Predictions of a model fitted to DFT for materials that may not exist (not calculations).

| Crystal | Space group | Method | Remark | Result |
|---|---|---|---|---|
| stack with a mixed oxide of protactinium (50%) and titanium (50%) between amorphous SiO2 and amorphous HfO2 at a coverage of 3.6×10¹⁴ cations/cm² | - | ML-DFT (r2SCAN) | a learned potential made the glass; this method failed a lab check; the HfO2 is largely crystalline | V_t shift -0.150 V |
| rhombohedral In4CO3 | #166 | ML-DFT (r2SCAN) | - | formation enthalpy -0.94 eV/atom |